Output of a DFT surrogate for known or invented materials (not first-principles results).

## Ba$_{3}$SrCa$_{2}$Te$_{6}$ (C2/m)
ML-r2SCAN+rVV10 shifted to the HSE06 gap results
α$_{dir}$(589 nm): 0.0 per μm

## FrRbSnO$_{3}$ (C2/c)
ML-r2SCAN shifted to the HSE06 gap results
α$_{dir}$(589 nm): 0.0 per μm

## AgHg$_{4}$Sb$_{2}$AuS$_{8}$ (P4$_{2}$/nnm)
ML-r2SCAN shifted to the HSE06 gap results
α$_{dir}$(589 nm): 7.7 per μm

## CdNi(ReO$_{3}$)$_{2}$ (P1)
ML-r2SCAN+U shifted to the HSE06 gap results
α$_{dir}$(589 nm): 2.4 per μm

## Zn2HfON2 (Cmc21)
ML-r2SCAN shifted to the HSE06 gap results
α$_{dir}$(589 nm): 0.0 per μm

## Pb$_{6}$H$_{9}$I$_{15}$O$_{4}$ (P$\bar{1}$)
ML-r2SCAN+rVV10 shifted to the HSE06 gap results
α$_{dir}$(589 nm): 0.0 per μm

## IBr (P21/c)
ML-r2SCAN+rVV10 shifted to the HSE06 gap results
α$_{dir}$(589 nm): 0.0 per μm

## Sr3ZnIrO6 (strontium zinc iridium oxide) (C2/c)
ML-r2SCAN shifted to the HSE06 gap results
α$_{dir}$(589 nm): 11.3 per μm

## NaNbTe2 (sodium niobium telluride) (P-6m2)
ML-r2SCAN+rVV10 shifted to the HSE06 gap results
α$_{dir}$(589 nm): 33.5 per μm

## Cs$_{2}$Sr$_{2}$BiSb (P4mm)
ML-r2SCAN+rVV10 shifted to the HSE06 gap results
α$_{dir}$(589 nm): 2.5 per μm

## MgZnCd$_{2}$Te$_{4}$ (I$\bar{4}$2m)
ML-r2SCAN+rVV10 shifted to the HSE06 gap results
α$_{dir}$(589 nm): 0.7 per μm

## Cs$_{3}$BiPa$_{2}$O$_{9}$ (P$\bar{3}$m1)
ML-r2SCAN shifted to the HSE06 gap + spin-orbit coupling results
α$_{dir}$(589 nm): 0.0 per μm

## K$_{2}$HgPdCl$_{6}$ (I4/mmm)
ML-r2SCAN+rVV10 shifted to the HSE06 gap results
α$_{dir}$(589 nm): 0.0 per μm

## Rb$_{4}$Li$_{3}$UCu$_{3}$Cl$_{24}$ (P$\bar{1}$)
ML-r2SCAN+U+rVV10 shifted to the HSE06 gap results
α$_{dir}$(589 nm): 6.1 per μm

## Li$_{7}$Al$_{7}$Tl$_{16}$RhF$_{47}$ (P$\bar{1}$)
ML-r2SCAN shifted to the HSE06 gap results
α$_{dir}$(589 nm): 0.0 per μm

## NaY(PO$_{4}$)F (C2/m)
ML-r2SCAN shifted to the HSE06 gap results
α$_{dir}$(589 nm): 0.0 per μm

## C$_{10}$H$_{8}$MnAs$_{6}$O$_{4}$Se$_{2}$ (P$\bar{1}$)
ML-r2SCAN+rVV10 shifted to the HSE06 gap results
α$_{dir}$(589 nm): 0.1 per μm

## CrGe$_{53}$ (F$\bar{4}$3m)
ML-r2SCAN shifted to the HSE06 gap results
α$_{dir}$(589 nm): 22.0 per μm

## SrP$_{2}$FeO$_{6}$ (R3)
ML-r2SCAN+U shifted to the HSE06 gap results
α$_{dir}$(589 nm): 0.0 per μm

## ScSiP$_{3}$ (Pnma)
ML-r2SCAN shifted to the HSE06 gap results
α$_{dir}$(589 nm): 7.7 per μm

## Rb$_{2}$Pb$_{2}$SnAs$_{6}$ (C2/m)
ML-r2SCAN+rVV10 shifted to the HSE06 gap results
α$_{dir}$(589 nm): 24.1 per μm

## Mo$_{4}$VO$_{12}$ (P1)
ML-r2SCAN+U shifted to the HSE06 gap results
α$_{dir}$(589 nm): 21.7 per μm

## LaAcO2Te (C2)
ML-r2SCAN+rVV10 shifted to the HSE06 gap results
α$_{dir}$(589 nm): 0.0 per μm

## RbKNa$_{2}$Li$_{12}$Si$_{4}$O$_{16}$ (I4/m)
ML-r2SCAN shifted to the HSE06 gap results
α$_{dir}$(589 nm): 0.0 per μm